Surrogate-model predictions

Calculations on the Li_i-N_i complex in monoclinic HfO2 with surrogate HSE06 yield a defect-pair binding energy for Li_i(+1) + N_i(-3) → Li_i–N_i(-2) of 1.29 eV.
With ML-predicted HSE06, we obtain for I substituting for Si and the Ga-on-Si substitution side by side in 4H-SiC a binding energy of the 0 complex of 0.57 eV.
With estimated HSE06, we obtain for the F-on-O substitution immediately neighbouring a single Co interstitial in α-Al2O3 a complex binding energy for total charge +3 of -0.78 eV.